compound, symmetry, theory, result
cubic MgAl4ZnSn2Mo15, "I-43m, cubic", ML-r2SCAN, D(EF) 0.501 per eV per atom
cubic Ba2AlPtO6, "Fm-3m, cubic", ML-r2SCAN, small-sphere absorption in water over the 400–700 nm range 4.34 μm²/μm³